Estimates, from a fitted model

# ML-estimated formation enthalpy [eV/atom]; ML-estimated Debye temperature [K]; ML-estimated bulk modulus [GPa]
Ca4Si (P6_3/mmc) = -0.29 289 26.0
SmZn3S4 = -1.37 311 69
Rb3Ge2I3F10 = -2.32 167 16.7
BaF2(H2O)2 (C2/c) = -2.06 313 33.8
NbCu4 = 0.02 328 161
TlNi = 0.05 238 95
Li7Bi2 = -0.59 271 26.5
As2Gd4O14W = -2.90 383 143
LiGaS3Cl4O6 = -1.30 222 13.1
LiN = -0.33 576 47.1
Hf0.95Zr0.05C0.94 = -1.09 567 242
MgMo3 = 0.06 401 181
Al3InP4 = -0.65 438 82
Br2N4 = 0.42 129 7.0
LaSbO4 = -2.67 384 111
Pt2TiIn = -0.69 211 178
Y2Pt = -0.94 205 80
Si2Rh = -0.50 391 183
SeF2 = -1.39 178 16.0
La5Co2 = -0.12 153 31.4
Y3O5 = -3.92 488 150
LaO = -3.13 357 129
Hf2N = -1.39 349 192
ZnCo2 = -0.05 389 150